Values estimated by a neural network (not simulated directly):

ML-hybrid DFT (HSE06) gives benitoite-type KMgP₃O₉ an estimated band gap of 7.11 eV.
ML-hybrid DFT (HSE06) gives Ga incorporated on the Ge sublattice in Ru₂Ge₃ [Pbcn] (remark: further charges may be stable) a transition level above valence band (0/-1) of 0.00 eV.
ML-r2SCAN with HSE06 band edges gives an O self-interstitial in CdCa(TiO₃)₂ [P1] (under the most favorable growth conditions for the defect) (remark: further charges may be stable) a formation energy with Fermi level in mid gap of 2.43 eV.
ML-DFT (r2SCAN) gives amorphous Al₂O₃ covered by crystalline RuTa, with 4.5 interfacial O atoms per nm² (remark: a learned potential made the glass) a unrelaxed work of separation of 2.47 J/m².
ML-r2SCAN with HSE06 band edges gives NiAs on ZnO(000-1) (remark: this method failed a lab check) an electron barrier of 0.47 eV.
ML-r2SCAN+U gives a neutral O-site vacancy in SrCo₃Al₈O₁₆ [P6₃mc] (O-rich chemical potentials) a formation energy of 6.43 eV.
ML-r2SCAN with HSE06 band edges gives the PdCu/AlGaN₂(0001̄) metal-semiconductor junction (remark: this method failed a lab check) an electron barrier of 2.78 eV.
ML-hybrid DFT (HSE06) gives Ba2SrNiRuO6 [C2/c] an estimated band gap of 1.79 eV.
ML-HSE06 + spin-orbit coupling gives the Ge₀.₇₅Si₀.₂₅/Al₀.₇₅Ga₀.₂₅As₀.₈₁₂₅P₀.₁₈₇₅ heterojunction on a (110) Si substrate (remark: this method failed a lab check) a hole barrier from the first layer into the second of 0.93 eV.
ML-r2SCAN with HSE06's shift gives amorphous (SiO₂)₀.₄₆₆(Al₂O₃)₀.₂₂₇(MgO)₀.₃₀₇ (remark: a learned potential made the glass; this method failed a lab check) an estimated Tauc gap of 5.87 eV.
ML-r2SCAN+rVV10 gives one manganese and one strontium atom with their lattice sites swapped in Sr₄Mn₈P₇Pd [Cmcm] (charge: 0) an energy to exchange two nearby atoms of 2.93 eV.
ML-r2SCAN+U predicts that the (101̄0) surface of Fe₃(AsO₄)₂ [P6₃22] has an ionization potential of 5.41 eV.
an ML model of a dielectric-dependent hybrid + spin-orbit coupling gives the BiLuO₃/SrHfO₃ heterojunction on a (001) NdAlO₃ substrate (remark: this method failed a lab check) a hole barrier from the first layer into the second of 1.55 eV.
ML-DFT (r2SCAN) gives the (331) surface of SrCu₂ [Fd3̄m] a work function of 2.50 eV.
ML-r2SCAN+rVV10 gives cubic LiZn(100)/monoclinic Y₂MoO₆(010) (remark: this method failed a lab check) a work of separation of 1.27 J/m².
ML-DFT (r2SCAN) predicts that Si₃Pd₃Pt₂Au₈ [P6₃/mmc] has an estimated band gap of 0.00 eV.
ML-r2SCAN+rVV10 predicts that the (101̄) surface of Rb₂TeSe₄ [C2/m] (from the bulk band edges) has an ionization potential of 4.29 eV.
ML-DFT (r2SCAN) gives LiPt₂AsIn [I4̄m2] an estimated band gap of 0.00 eV.
ML-RPBE predicts that the (111) surface of CoSi2 [Fm-3m] has an adsorption energy of CO by RPBE of -1.28 eV.
ML-HSE06 + spin-orbit coupling gives the MgSe₀.₀₆₂₅S₀.₉₃₇₅/Al₀.₃₁₂₅Ga₀.₆₈₇₅As₀.₆₈₇₅P₀.₃₁₂₅ heterojunction on a (001) InP substrate (remark: this method failed a lab check) a hole barrier from the first layer into the second of -2.11 eV.
ML-DFT (r2SCAN) predicts that the (101̄) surface of Sr₉LiCd₄BiN₄ [C2/m] has a surface energy of 0.53 J/m2.
ML-r2SCAN with HSE06's shift predicts that amorphous Si73Sr27 oxynitride with 59% N (remark: a learned potential made the glass; this method failed a lab check) has an estimated Tauc gap of 4.65 eV.
ML-r2SCAN+rVV10 gives rhombohedral LiPb(112̄0)/orthorhombic Sb₂Se₃(100) (remark: this method failed a lab check) a work of separation of 0.58 J/m².
ML-r2SCAN+rVV10 predicts that Ti₂C [Pa3̄] has a formation energy of -0.68 eV/atom.
ML-r2SCAN+rVV10 predicts that Sr₂TaN₃ [C2/c] has a formation energy of -1.42 eV/atom.
ML-r2SCAN+rVV10 with HSE06 band edges predicts that PbWO₄(101) with a Rh(001) overlayer has an electron barrier of 2.18 eV.
ML-r2SCAN+rVV10 gives Ge₅H₇BrN₂TlO₄ [Pna2₁] a hole mass of 4.4 m_e.
ML-DFT (r2SCAN) predicts that the (0001) surface of MoFeGaC [P3̄m1] has a work function of 4.63 eV.
an ML model of a dielectric-dependent hybrid + spin-orbit coupling gives the PbTiO₃/Pb₀.₅Sr₀.₅TiO₃ heterojunction on a (001) KTa₀.₅Sb₀.₅O₃ substrate (remark: this method failed a lab check) a hole barrier from the first layer into the second of 0.09 eV.
an ML model of a dielectric-dependent hybrid + spin-orbit coupling predicts that the PbTiO₃/Sr₀.₅Pb₀.₅Hf₀.₅Ti₀.₅O₃ heterojunction on a (001) NaTa₀.₇₅Nb₀.₂₅O₃ substrate (remark: this method failed a lab check) has a hole barrier from the first layer into the second of 0.14 eV.
ML-r2SCAN+rVV10 gives amorphous Sb89W7Hf4 oxide (remark: a learned potential made the glass) a formation energy of -1.55 eV/atom.
ML-DFT (r2SCAN) predicts that the (010) surface of BaNi₂Si₂ [Pmmn] has a work function of 2.48 eV.